Estimates from a network trained on simulations for possibly hypothetical materials (not calculations):

Calculations on Bi1 V1 Y1 in I4/mmm with ML-r²SCAN+rVV10 yield a bare plasma frequency ω_pl of 2.16 eV.
Calculations on Be1 Cd1 Te2 in R3m with ML-HSEsol yield an estimated electronic band gap of 2.20 eV.
With ML-r²SCAN, without spin-orbit coupling, over all directions, we obtain for Mg1 Sn1 Te2 in I-42d a m_e* of 0.40 m_0.
Calculations on an At1 Au2 Ca2 Ga1 O8(0 0 1) slab in P-1 (from the bulk band edges) with ML-r2SCAN meta-GGA yield a VBM depth below vacuum of 5.61 eV.
Calculations on a Ga contact to Ga2AsSb(001) with ML-r2SCAN meta-GGA yield an energy per unit interface area of 0.55 J m⁻².
Calculations on Cs4 O12 Pb1 U3 in Im-3m with ML-r2SCAN meta-GGA yield a ΔE_f of -2.82 eV per atom.
With ML-r²SCAN+rVV10, we obtain for Pb4Sn11WTe16 in I4/mmm a bare plasma frequency ω_pl of 1.10 eV.
Calculations on In6 La1 Zn1 in P4/mmm with ML-r2SCAN meta-GGA yield a bare plasma frequency ω_pl of 5.21 eV.
With ML-r²SCAN+U+rVV10, we obtain for Br10 K2 Mn1 Mo1 Tl2 in I4/m a ΔE_f of -1.16 eV per atom.
With ML-HSE06 + SOC, we obtain for a Ga0.875Al0.125N/In0.125Al0.625Ga0.25N heterostructure grown on Al0.625Ga0.375N(0001) (remark: this method failed a lab check) a conduction-band edge of the second layer above that of the first layer of 0.14 eV.
With ML-r²SCAN+U, we obtain for Bi1 Ni2 O6 Sc1 in R3 a ΔE_f of -1.82 eV per atom.
With ML-r²SCAN0, we obtain for Mn2 O6 P1 Sb1 in R-3m a high-frequency relative permittivity of 3.17.
Calculations on LiFeAs2O7 in P21 with ML-r²SCAN+U and HSE06 yield a high-frequency relative permittivity of 3.27.
Calculations on a-(SiO2)0.921(Al2O3)0.047(SrO)0.031 with ML-r2SCAN meta-GGA (remark: a learned potential made the glass) yield an energy of formation of -2.94 eV per atom.
Calculations on an AlP0.1875As0.8125/In0.375Al0.625As0.75Sb0.25 heterostructure grown on AlSb(001) with ML-HSE06 + SOC (remark: this method failed a lab check) yield a valence-band edge of the first layer above that of the second layer of -0.24 eV.
With ML-HSE06 + SOC, we obtain for an In0.125Ga0.875As0.25Sb0.75/GaP heterostructure grown on Al0.625Ga0.375Sb(001) (remark: this method failed a lab check) a valence-band edge of the first layer above that of the second layer of 0.31 eV.
Calculations on I2 Ni1 O6 in Pa-3 with ML-r²SCAN+U (remark: without LO-TO splitting) yield a highest phonon wavenumber at q = 0 (without LO–TO splitting) of 823 cm^-1.
Calculations on a CdTe0.0625S0.9375/Al0.75Ga0.25As0.0625Sb0.9375 heterostructure grown on GaSb(001) with ML-HSE06 + SOC (remark: this method failed a lab check) yield a conduction-band edge of the second layer above that of the first layer of 1.17 eV.
With ML-HSE06 + SOC, we obtain for a Ga0.8125Al0.1875As/Ga0.4375Al0.5625N heterostructure grown on Al0.625Ga0.375N(0001) (remark: this method failed a lab check) a conduction-band edge of the second layer above that of the first layer of 0.50 eV.
Calculations on ScTiFe2 in P4/mmm with ML-r2SCAN meta-GGA yield a bare plasma frequency ω_pl of 5.02 eV.
With ML-r2SCAN meta-GGA, we obtain for AlNb on top of a-Al2O3, with 7 O/nm² at the interface (remark: a learned potential made the glass; this method failed a lab check) an EWF of 4.02 eV.
With ML-r²SCAN+rVV10 with HSE06 band edges, we obtain for a V_K center in Ag1 K2 Nb1 S4 in Pnn2 (remark: further charges may be stable) a trap level E_t − E_v (0/1-) of 0.45 eV.
With ML-r2SCAN meta-GGA, we obtain for amorphous Si56Hf32Al12 oxide (remark: a learned potential made the glass) a zero-frequency dielectric constant of 7.31.
Calculations on a-(SiO2)0.75(Nb2O5)0.085(ZrO2)0.114(Ta2O5)0.051 with ML-r²SCAN+rVV10 (remark: a learned potential made the glass) yield a density (d) of 3.24 g/cm³.